Surrogate-model predictions

TaB₂ (101̄1) [P6/mmm] on top of CoGe₂ (201) [Cmce] / estimated r2SCAN+rVV10 / ideal work of separation 2.58 J/m²
TiSi₂ (010) [Fddd] on top of CdS (0001)A [P6₃mc] / estimated r2SCAN+rVV10 (remark: this method failed a lab check: work of separation) / ideal work of separation 1.3 J/m²
TlSbTe₂ (011̄2) [R3̄m] on top of Ag₃PSe₄ (010) [Pmn2₁] / estimated r2SCAN+rVV10 / ideal work of separation 0.4 J/m²
Pb₂OClF (111) [Cmme] on top of LiBr (110) [Fm3̄m] / estimated r2SCAN+rVV10 / ideal work of separation 0.48 J/m²
MnPd (001) [P4/mmm] on top of RbAu (100) [Pm3̄m] / estimated r2SCAN+rVV10 (remark: this method failed a lab check: work of separation) / ideal work of separation 1.56 J/m²
Bi (0001) [R3̄m] on top of Cs₂HgO₂ (101) [I4/mmm] / estimated r2SCAN+rVV10 (remark: this method failed a lab check: work of separation) / ideal work of separation 0.22 J/m²
Bi (011̄2) [R3̄m] on top of In (110) [I4/mmm] / estimated r2SCAN+rVV10 / ideal work of separation 0.88 J/m²
BaTiO₃ (100) [P4mm] on top of CeO₂ (110) [Fm3̄m] / estimated r2SCAN+rVV10 / ideal work of separation 1.83 J/m²
Pm-3m ZrIr3(100) on Pm-3n Cr3Si(100) / estimated r2SCAN+rVV10 / ideal work of separation 5.31 J/m²
W (110) [Im3̄m] on top of ZrGeO₄ (112) [I4₁/a] / estimated r2SCAN+rVV10 (remark: this method failed a lab check: work of separation) / ideal work of separation 2.66 J/m²
SrHg (100) [Pm3̄m] on top of MgAg (110) [Pm3̄m] / estimated r2SCAN+rVV10 / ideal work of separation 1.58 J/m²
Sr₂Nb₅O₉ (001) [P4/mmm] on top of SrS₂ (112) [I4/mcm] / estimated r2SCAN+rVV10 (remark: this method failed a lab check: work of separation) / ideal work of separation 1.05 J/m²